Estimated by a model fitted to DFT

Crystal	Symmetry	Case	Functional	Remark	Result
GaAs (gallium monoarsenide)	-	Na substitutional on Ga complexed with a vanadium interstitial	estimated HSE06	shallow levels aren't counted	transition level above valence band (0/-1) 1.04 eV
α-quartz SiO2	-	nearest-neighbour configuration of a single S atom replacing O and the Zn-on-Si substitution	ML-HSE06	shallow levels aren't counted	transition level above valence band (+2/+1) 1.7 eV
theta-Al2O3	C2/m	Fe on the Al sublattice with F on the O sublattice as its nearest neighbour	ML-HSE06	shallow levels aren't counted	-1/-2 level relative to the VBM 6.39 eV
bulk 2H-MoS2	-	nearest-neighbour pair of interstitial H and the Be interstitial	ML-estimated HSE06	shallow levels aren't counted	+1/0 ionization level above the VBM 1.34 eV
InGaZnO4	P2/m	Ba_Zn-Ta_Zn complex, an ordered alloy	ML-predicted HSE06	shallow levels aren't counted	position of the +2/+1 level above the VBM 2.73 eV
cubic BAs	-	Sb_B-Sr_B complex	surrogate HSE06	shallow levels aren't counted	(0/-1) level measured from the valence band maximum 1.69 eV
hexagonal GeO2	-	Nb on Ge's site next to interstitial Mn	ML-predicted HSE06	shallow levels aren't counted	energy of the +1/0 transition above the valence band top 4.19 eV
2H-WSe2	P63/mmc	nearest-neighbour configuration of a single N atom replacing Se and Sn at a site normally held by W	surrogate HSE06	shallow levels aren't counted	thermodynamic charge transition level (-2/-3) from the valence band 1.22 eV
diamond cubic Si	-	interstitial Fe directly beside a vacancy on the Si sublattice	surrogate HSE06	shallow levels aren't counted	-1/-2 level relative to the VBM 1.1 eV
polar orthorhombic HfO2	-	O substituting for Hf next to a Be_i interstitial	ML-predicted HSE06	shallow levels aren't counted	position of the 0/-2 level above the VBM 3.78 eV
monoclinic ZrO2	-	Cd_Zr-N_O complex	surrogate HSE06	shallow levels aren't counted	transition level above valence band (+3/+2) 1.28 eV
4H-SiC	-	As on Si's site next to Bi on C's site	surrogate HSE06	shallow levels aren't counted	thermodynamic +2/0 level above the valence band 1.96 eV
α-BeO	-	Y_Be substitutional defect in the first coordination shell of interstitial Cl	ML-HSE06	shallow levels aren't counted	position of the +1/0 level above the VBM 4.83 eV
bixbyite Sc2O3	-	Al at a site normally held by Sc next to Se on the O sublattice	ML-estimated HSE06	shallow levels aren't counted	(0/-1) level measured from the valence band maximum 5.69 eV
h-BN	P63/mmc	K on B's site next to interstitial O	estimated HSE06	shallow levels aren't counted	transition level above valence band (-2/-4) 4.73 eV
zinc-blende InP	-	K_In-Mg_In complex	ML-estimated HSE06	shallow levels aren't counted	ε(+1/-1) − E_V 0.22 eV
rhombohedral LaAlO3	R-3c	Ba on La's site next to C on Al's site	estimated HSE06	shallow levels aren't counted	ε(+3/+2) referenced to the valence band edge 0.26 eV
zinc-blende ZnSe	-	Mg_Zn substitution next to interstitial H	ML-HSE06	shallow levels aren't counted	transition level above valence band (+1/-1) 1.7 eV
bixbyite Y2O3	-	nearest-neighbor pair of a beryllium atom at an interstitial site and molybdenum at an yttrium site	estimated HSE06	shallow levels aren't counted	transition level above valence band (+2/+1) 4.07 eV
Hf0.5Zr0.5O2 in hafnia's polar orthorhombic form, with Hf and Zr in alternate (001) planes	-	Ca on the Hf site next to a K_Zr substitution	ML-HSE06	shallow levels aren't counted	position of the +2/+1 level above the VBM 0.43 eV
beta-Si3N4	-	tin atom occupying a silicon site beside rhenium in place of one silicon atom	ML-estimated HSE06	shallow levels aren't counted	ε(-2/-3) above the valence band maximum 5.12 eV
cuprite (Cu2O)	-	Lu substituting for Cu next to Ta at a Cu site	estimated HSE06	shallow levels aren't counted	thermodynamic charge transition level (+3/+2) from the valence band 0.35 eV
zincite (ZnO)	-	extra, interstitial H atom beside Nb at a Zn site	estimated HSE06	shallow levels aren't counted	transition level above valence band (+3/+2) 1.52 eV
diamond-cubic Ge	-	complex of a single Li interstitial and an extra Cu atom between lattice sites at nearest-neighbour separation	ML-estimated HSE06	shallow levels aren't counted	ε(+2/0) − E_V 0.64 eV